crystal, space group, system, functional, γ_surf [J/m^2]
BiAg(10-12), P63/mmc, -, ML-r2SCAN+rVV10, 0.68
InSn3Sb, Imm2, (110) surface, ML-r2SCAN+rVV10, 0.63
InIr2B2(001), I4/mmm, -, ML-r2SCAN, 0.94
CaMgSi2As4(110), I-4, -, ML-r2SCAN+rVV10, 0.77